Compound	Functional	Remark	Conduction band lineup (insulator measured from the semiconductor) [eV]
4H-SiC channel with a La0.7Er0.3O1.5 dielectric	ML-r2SCAN with hybrid band edges	a learned potential made the glass; this method failed a lab check; 4f levels left out	0.01
4H-SiC channel with a Si0.7Ta0.3O2.15 dielectric	ML-r2SCAN with hybrid band edges	a learned potential made the glass; this method failed a lab check	1.53